Estimated by a model fitted to DFT

[estimated HSE06] orthorhombic Si2N2O, complex of a Na atom occupying a Si site and Te substituting for O: binding energy at E_F = the conduction band's bottom = -0.11 eV
[ML-predicted HSE06] rhombohedral LaAlO3, H interstitial as a nearest neighbour of C at a site normally held by O: binding energy (positive if they attract) (C_O(+6) + H_i(+1) → C_O–H_i(+7)) = -0.89 eV